Crystal & Symmetry & Theory & Static index of refraction (electronic only) \\
\hline
Cu$_3$Lu$_7$O$_{13}$I & No. 6 & ML-r2SCAN shifted to the HSE06 gap & 2.1 \\
BaSiN2 & Cmce & ML-r2SCAN shifted to the HSE06 gap & 2.2 \\
Ca2PbCu2Cl6 & C2/m & ML-r2SCAN shifted to the HSE06 gap with spin–orbit coupling & 1.9 \\
RbZnRhF$_6$ & No. 163 & ML-r2SCAN shifted to the HSE06 gap & 1.50 \\
Cs$_2$K$_3$RbAs$_2$O$_8$ & No. 3 & ML-r2SCAN shifted to the HSE06 gap & 1.6 \\
AgMoO$_2$(TaO$_4$) & No. 14 & ML-r2SCAN shifted to the HSE06 gap & 2.3 \\
RaRuVO$_6$ & No. 149 & ML-r2SCAN shifted to the HSE06 gap & 2.4 \\
NaLi$_4$F$_5$ & No. 87 & ML-r2SCAN shifted to the HSE06 gap & 1.39 \\
SrAgSBr & No. 166 & ML-r2SCAN+rVV10 shifted to the HSE06 gap & 2.1 \\
Sr$_2$CoO$_3$Cl & No. 11 & ML-r2SCAN+U shifted to the HSE06 gap & 2.0 \\
CaCr$_2$PaO$_8$ & No. 119 & ML-r2SCAN shifted to the HSE06 gap & 2.2 \\
Co$_3$Bi$_4$O$_6$F$_6$ & No. 146 & ML-r2SCAN+U shifted to the HSE06 gap & 2.1 \\